# Output of a DFT surrogate for real and hypothetical materials (not calculations)

When amorphous Ti-Zr-Ta-Al-O (cation ratio Ti:Zr:Ta:Al = 35:28:22:15) is calculated with ML-r2SCAN with HSE06's shift (remark: a learned potential made the glass; this method failed a lab check), the estimated Tauc gap is 4.3 eV. We ran ML-r2SCAN+rVV10 with HSE06 band edges on orthorhombic SiS2(100) deposited on hexagonal MoS2(0001), fit 2 and found that its valence offset (film less substrate) is -1.2 eV. When tetragonal Bi2O2Se(112)/tetragonal InGaP2(100) [zincblende (110)] is calculated with ML-r2SCAN+rVV10 (remark: this method failed a lab check), the work of separation is 0.8 J/m². When amorphous As23Ge28Te49 is calculated with ML-r2SCAN+D3 (remark: a learned potential made the glass), the formation energy is 0.1 eV/atom. We ran ML-DFT (r2SCAN) on the Rb3InP2 (110) surface [P4_2/nmc, no. 137] and found that its ionization potential is 2.0 eV. When Ni(001) on TaN-ended Ta2N(11−21) (ε-Fe2N structure) is calculated with ML-r2SCAN+rVV10 (remark: this method failed a lab check), the work of separation is 4.6 J/m². We ran ML-DFT (r2SCAN) on the (113) surface of Pt4Au5P [Amm2] and found that its surface energy is 1.1 J/m². We ran ML-G0W0 with spin-orbit coupling on ZrBSbO6 [P-1, no. 2] and found that its estimated band gap is 5.6 eV. We ran ML-DFT (r2SCAN) on Mg4CdO5 [I4/m] and found that its hole mass is 1.3 m_e. When Ti3Ga2As6P4 [Pm, no. 6] is calculated with ML-DFT (r2SCAN), the bulk modulus is 93 GPa. When amorphous Si32.1Sc4.4O48.9N14.6 is calculated with ML-hybrid DFT (HSE06) (remark: a learned potential made the glass), the estimated gap with tail states is 4.5 eV. We ran ML-DFT (r2SCAN) on amorphous Zr-Ti-La-O (cation ratio Zr:Ti:La = 57:39:4) (remark: a learned potential made the glass) and found that its static dielectric constant is 26. When Ti4C3 [R-3m, no. 166] is calculated with ML-DFT (r2SCAN), the bulk modulus is 179 GPa. We ran ML-r2SCAN with HSE06 band edges on substitutional N on the O site (N_O) in MgV2O6 [C2/m, no. 12] (in the growth regime where the defect forms most readily) (remark: further charges may be stable) and found that its formation energy with Fermi level in mid gap is 4.0 eV. We ran ML-r2SCAN+rVV10 on orthorhombic SiSe2(010)/hexagonal BaAgP(10-12) (remark: this method failed a lab check) and found that its work of separation is 0.5 J/m². When the junction between PbHfO3 and KNbO3 grown on Sr0.5Pb0.5Hf0.5Sn0.5O3(001) is calculated with an ML model of a dielectric-dependent hybrid + spin-orbit coupling (remark: this method failed a lab check), the hole barrier from the first layer into the second is 0.5 eV.